Estimates, from a fitted model

Columns: ML-estimated elastic constant C44 [GPa]; ML-estimated elastic modulus E [GPa]; ML-estimated thermal conductivity [W/(m K)]; ML-estimated Hill shear modulus [GPa]
HoSi2Ni2Pd 68, 172, 15.7, 65
Hg2Eu3Cs4Se7 10.5, 30.2, 0.68, 11.7
KRb2BiCl6 7.7, 20.2, 0.51, 7.8
tetragonal NaP3 (space group I4/mcm, No. 140) 11.8, 29.5, 2.90, 11.8
lithium chlorate 13.4, 38.6, 1.71, 15.5
KBr0.62Cl0.38 5.9, 20.9, 2.96, 8.4
hexagonal F2 (space group P63/mmc, No. 194) 1.35, 8.7, 2.47, 3.49
FeRbI3 4.59, 17.2, 0.66, 6.6
tetragonal Sn0.97Ge0.03 (space group I41/amd, No. 141) 22.2, 53, 46.5, 19.1
SiRh3 95, 255, 13.6, 93
Co3Cd 49.4, 132, 34.4, 48.0
NaIn3Cl10 7.7, 19.4, 0.78, 7.4
Mn2.43Fe0.4465Ru0.0235Sr0.12Al1.98Si3O12 95, 233, 4.38, 96
Rh6LaSi3 83, 202, 15.3, 77
La1.53Lu0.47Ti2O7 67, 205, 1.36, 77
Rh2PtGe 102, 196, 13.5, 73
As0.1P0.9 6.8, 54, 9.0, 22.5
MnGe3.2P0.8 40.1, 121, 9.1, 48.9
MnSmSbO6 69, 177, 4.22, 68
Nb0.73V0.27 27.5, 98, 25.2, 37.7
WTiLi 42.8, 119, 28.2, 47.2
RbBaF3 14.0, 44.8, 1.89, 17.4
Ga3Sr5 15.8, 27.3, 2.45, 10.8
Nb0.85W0.15 30.4, 113, 50, 43.0
Y1.2Ho4.8TeO12 83, 204, 1.84, 80
TiB0.591Co1.379 126, 312, 14.2, 119
Re3O 130, 392, 26.6, 153